Calculated results with some random noise added

approximate DFT-r2SCAN predicts that Ar_i migration in polar orthorhombic hafnium dioxide (q = 0) has a migration barrier along [1 0 0] of 2 eV.